# Output of a DFT surrogate for possibly hypothetical materials

With ML-r2SCAN + SOC, we obtain for Pb2B2S5 (space group P41212) a conduction-band spin splitting Δc of 98.2 meV. Calculations on CaHfN₂ (space group I4̄2d, #122) with ML-r2SCAN + SOC yield a conduction-band spin splitting Δc of 0.0 meV. Calculations on Rb₃BrF₂ (space group Immm, #71) with ML-r2SCAN + SOC yield a conduction-band spin splitting Δc of 0.0 meV. Calculations on PdPO4 (space group I-4) with ML-r2SCAN + SOC yield a conduction-band spin splitting Δc of 1.5 meV. Calculations on CuLaSeS (space group C2/m, #12) with ML-r2SCAN + SOC yield a conduction-band spin splitting Δc of 0.0 meV. Calculations on Sc₃InTe₆ (space group Cmc2₁, #36) with ML-r2SCAN + SOC yield a conduction-band spin splitting Δc of 0.7 meV. With ML-r2SCAN + SOC, we obtain for CH₂O₂F₂·HF (space group P2₁, #4) a conduction-band spin splitting Δc of 0.0 meV. Calculations on KRbCeRhO4 (space group P21/c) with ML-r2SCAN + SOC yield a conduction-band spin splitting Δc of 0.0 meV. Calculations on Ba3GeSe2 (space group R-3c) with ML-r2SCAN + SOC yield a conduction-band spin splitting Δc of 0.0 meV. With ML-r2SCAN + SOC, we obtain for MgLaAgOS₂ (space group Cmcm, #63) a conduction-band spin splitting Δc of 0.0 meV. Calculations on Tl₃Cd₂Cl₇ (space group I4/mmm, #139) with ML-r2SCAN + SOC yield a conduction-band spin splitting Δc of 0.0 meV. With ML-r2SCAN + SOC, we obtain for Cs₅CuO₂Te (space group P4/mmm, #123) a conduction-band spin splitting Δc of 0.0 meV. With ML-r2SCAN + SOC, we obtain for Sr6As2PN (space group P21/c) a conduction-band spin splitting Δc of 0.0 meV. Calculations on Ba₂RaTeO₆ (space group Fm3̄m, #225) with ML-r2SCAN + SOC yield a conduction-band spin splitting Δc of 0.0 meV. With ML-r2SCAN + SOC, we obtain for K₃BrCl₂ (space group Immm, #71) a conduction-band spin splitting Δc of 0.0 meV. Calculations on Cs₈(NO₂)(N₃)₇ (space group Pc, #7) with ML-r2SCAN + SOC yield a conduction-band spin splitting Δc of 0.0 meV. Calculations on Rb2La2Ti3O10 (space group I4/mmm) with ML-r2SCAN + SOC yield a conduction-band spin splitting Δc of 0.0 meV. Calculations on NaKGa₂Cl₈ (space group R3̄, #148) with ML-r2SCAN + SOC yield a conduction-band spin splitting Δc of 0.0 meV. Calculations on Sc₃BTe₆ (space group Cmc2₁, #36) with ML-r2SCAN + SOC yield a conduction-band spin splitting Δc of 0.2 meV. With ML-r2SCAN + SOC, we obtain for Ca3AlSbO7 (space group I4mm) a conduction-band spin splitting Δc of 0.0 meV. With ML-r2SCAN + SOC, we obtain for scandium(III) fluoride (space group P4/mbm, #127) a conduction-band spin splitting Δc of 0.0 meV. Calculations on CaPb₂Br₆ (space group R3̄m, #166) with ML-r2SCAN + SOC yield a conduction-band spin splitting Δc of 0.0 meV. Calculations on scheelite gadolinium orthotantalate with ML-r2SCAN + SOC yield a conduction-band spin splitting Δc of 0.0 meV. With ML-r2SCAN + SOC, we obtain for RbNaAs₂P₄S₁₂ (space group Cc, #9) a conduction-band spin splitting Δc of 7.2 meV. With ML-r2SCAN + SOC, we obtain for Fr₂YMn₂TlSCl₈ (space group P1̄, #2) a conduction-band spin splitting Δc of 0.0 meV. Calculations on MgZn₂CrP₄ (space group Pmn2₁, #31) with ML-r2SCAN + SOC yield a conduction-band spin splitting Δc of 0.0 meV. Calculations on RbDyTe₂ (space group R3̄m, #166) with ML-r2SCAN + SOC yield a conduction-band spin splitting Δc of 0.0 meV. With ML-r2SCAN + SOC, we obtain for Ba₃Ge₂O₇ (space group I4/mmm, #139) a conduction-band spin splitting Δc of 0.0 meV. Calculations on Cs₉Rb₆Te₁₅As₅ (space group P2₁/c, #14) with ML-r2SCAN + SOC yield a conduction-band spin splitting Δc of 0.0 meV. Calculations on Cs₂As₃ (space group Fmmm, #69) with ML-r2SCAN + SOC yield a conduction-band spin splitting Δc of 0.0 meV. Calculations on C3H11BrNOV (space group P-1) with ML-r2SCAN + SOC yield a conduction-band spin splitting Δc of 0.0 meV. Calculations on Rb₂PbSnBr₆ (space group P2₁/c, #14) with ML-r2SCAN + SOC yield a conduction-band spin splitting Δc of 0.0 meV.